These calculated values have been blurred a little, so none is exact.

Result for the Ca_Al–Va_O pair in sapphire (Al2O3), approximate hybrid DFT (HSE06) level, (0/-1) charge transition level above the VBM: about 4.94 eV.
Density functional theory with approximate hybrid DFT (HSE06) puts the (-1/-2) charge transition level above the VBM for the N_O–Va_O pair in cubic Sc2O3 (remark: at or just beyond a band edge in HSE06) at 5.60 eV.
Estimated (0/-1) charge transition level above the VBM for the Mg_Si–F_i pair in 4H-SiC (approximate hybrid DFT (HSE06)): about 1.25 eV.
For the N_P–O_P pair in 3C-GaP, we find the approximate hybrid DFT (HSE06) (0/-1) charge transition level above the VBM to be 0.89 eV.
Result for Ga on Hf's site next to Ta on Hf's site in HfZrO4 (Pc, an ordered alloy), approximate PBE0 level, (+1/0) charge transition level above the VBM: about 1.05 eV.
The predicted (0/-1) charge transition level above the VBM for the Cl_C–Ga_Si pair in 4H-SiC, using approximate hybrid DFT (HSE06), is about 3.23 eV.
The approximate hybrid DFT (HSE06) prediction for the (0/-1) charge transition level above the VBM of Al on Si's site next to C on Si's site in 4H-SiC (P63mc) is 0.13 eV.
Approximate DFT (r2SCAN) (+1/0) charge transition level above the VBM for Be on C's site next to N on C's site in C (Fd-3m): about -0.14 eV.
